Formula	Space group	Case	Theory	Remark	Result
nickel diarsenate	P1	-	ML-r2SCAN+U and HSE06	-	total (electronic + ionic) dielectric constant 8.8
In0.1875Ga0.8125As0.6875Sb0.3125/GaP0.25Sb0.75 on InP(001)	-	-	ML-HSE06+SOC	this method failed a lab check	electron barrier from In0.1875Ga0.8125As0.6875Sb0.3125 into GaP0.25Sb0.75 0.50 eV
FeIrO3	P63/mmc	-	ML-r2SCAN	-	K0 223 GPa
SrB2C2	I4/mcm	-	ML-HSE06	-	predicted band-gap energy 0.82 eV
amorphous Fe77Mg23 oxide	-	-	ML-r2SCAN+rVV10	a learned potential made the glass	E_form -2.22 eV per atom
Zr solute in Ag at 600 K	-	-	ML-r2SCAN	-	segregation free energy at grain boundaries (ΔF_seg) -0.14 eV
amorphous C62B38 at 2.654 g/cm³	-	-	ML-r2SCAN+rVV10	a learned potential made the glass	E_form 0.46 eV per atom
Ti4ScCuO10	C2	-	ML-r2SCAN+U+rVV10 and HSE06	-	total (electronic + ionic) dielectric constant 21.8
Ti0.79Al0.11Si0.1O1.94 glass	-	-	ML-r2SCAN	a learned potential made the glass	dielectric constant κ (static) 22.7
c-BN (001) with a Sr overlayer	-	-	ML-r2SCAN	-	interface energy 3.11 J/m²
Zn2Rb6NHS5	P21/m	-	ML-r2SCAN+rVV10	-	predicted band-gap energy 2.43 eV
(0001)-oriented CuBa2Li surface	P63/mmc	-	ML-r2SCAN	-	work function 2.50 eV
Au2MgCa2N	P4/nmm	-	ML-r2SCAN	-	free-carrier plasma frequency 4.01 eV
Sc5TiZn2FeCu	P3	Cu migration by the interstitial mechanism, path: the easiest	ML-r2SCAN on a learned potential's paths	-	migration barrier Em 0.39 eV
TaZr10SiSb4	I4/mmm	-	ML-r2SCAN	-	shear modulus G 52 GPa
Si0.15625Ge0.71875Sn0.125/Ge0.96875Sn0.03125 on Ge(110)	-	-	ML-HSE06+SOC	this method failed a lab check	hole barrier from Si0.15625Ge0.71875Sn0.125 into Ge0.96875Sn0.03125 0.05 eV